Estimated by a model fitted to DFT

Formula & Space group & System & Functional & Result \\
\hline
litharge-type SnO & - & Bi in interstitial configuration [+1] & surrogate r2SCAN & activation energy for migration 0.81 eV \\
HfSiO4 & I41/amd & Re migration by the interstitial mechanism, zircon-type, charge +2 & ML-r2SCAN & migration barrier 1.48 eV \\